Machine-learning estimates for real and hypothetical materials (not first-principles results):

1. Sn2Hf4Y6Se6O15 [#2]: ML-r2SCAN+rVV10 cohesive energy of the solid 6.7 eV atom⁻¹
2. Al12Y32SrSi7 [#123]: ML-DFT (r2SCAN) cohesive energy of the solid 4.5 eV atom⁻¹
3. PtLa2Sb3 [#8]: ML-DFT (r2SCAN) cohesive energy of the solid 4.7 eV atom⁻¹
4. ZnIn5SiBAs8 [P-42m]: ML-DFT (r2SCAN) cohesive energy of the solid 3.2 eV atom⁻¹
5. TcC8 [#69]: ML-DFT (r2SCAN) cohesive energy of the solid 7.1 eV atom⁻¹
6. SnP2S6 [#146]: ML-r2SCAN+rVV10 cohesive energy of the solid 3.6 eV atom⁻¹
7. VTi3S4 [#187]: ML-r2SCAN+rVV10 cohesive energy of the solid 5.6 eV atom⁻¹
8. Mo2AuTe4 [#1]: ML-r2SCAN+rVV10 cohesive energy of the solid 3.9 eV atom⁻¹
9. WRe2BaO9 [#4]: ML-r2SCAN+rVV10 cohesive energy of the solid 6.3 eV atom⁻¹
10. ZnCuPd [#63]: ML-DFT (r2SCAN) cohesive energy of the solid 3.5 eV atom⁻¹
11. ScReGeSi3 [P4mm]: ML-DFT (r2SCAN) cohesive energy of the solid 5.3 eV atom⁻¹
12. Sn3Au2Ca2 [#12]: ML-DFT (r2SCAN) cohesive energy of the solid 3.5 eV atom⁻¹